Estimates from a network trained on simulations for materials that may not exist (not calculations).

| Crystal | Space group | System | Theory | Remark | Result |
|---|---|---|---|---|---|
| K$_{2}$CeW$_{3}$O$_{12}$ | R$\bar{3}$m, #166 | - | ML-DFT (r2SCAN) | - | average electron effective mass 7.4 mₑ |
| (001)-oriented Y$_{3}$Mg$_{4}$Zr$_{2}$Rh$_{4}$ surface | Fm$\bar{3}$m, #225 | - | ML-DFT (r2SCAN) | - | surface energy per unit area 1.18 J/m² |
| ScPt$_{5}$Cu | P4/mmm, #123 | - | ML-DFT (r2SCAN) | - | shear modulus 79 GPa |
| La$_{2}$PtGa$_{5}$ | Cmcm, #63 | - | ML-DFT (r2SCAN) | - | incompressibility 84 GPa |
| F$_{2}$TeSiSe$_{4}$ | I$\bar{4}$, #82 | - | ML-r2SCAN+rVV10 | - | estimated band gap E$_{g}$ 1.18 eV |
| ZrW | Cmmm, #65 | - | ML-DFT (r2SCAN) | - | shear modulus 51 GPa |
| GaN/amorphous Dy$_{0.9}$Si$_{0.1}$O$_{1.55}$ interface | - | - | ML-r2SCAN with hybrid band edges | a learned potential made the glass; this method failed a lab check; 4f levels left out | conduction band offset (CBO, Dy$_{0.9}$Si$_{0.1}$O$_{1.55}$ minus GaN) 1.62 eV |
| FeB$_{3}$N | P4$_{1}$, #76 | - | ML-r2SCANh | without LO-TO splitting | highest-frequency Γ mode without LO–TO splitting 1257 cm⁻¹ |
| Ru2S | C2/m | (201) surface | ML-DFT (r2SCAN) | - | E$_{vac}$ − E$_{F}$ 4.74 eV |
| a-Zr-W-O (cation ratio Zr:W = 72:28) | - | - | ML-r2SCAN+rVV10 | a learned potential made the glass | Young's modulus of elasticity 97 GPa |
| In$_{19}$Se$_{18}$ | P$\bar{3}$m1, #164 | - | ML-r2SCAN+rVV10 | - | incompressibility 27.4 GPa |
| MnGaPo$_{2}$ | P2$_{1}$/m, #11 | - | ML-DFT (r2SCAN) | - | Drude plasma energy ħΩ_p 1.85 eV |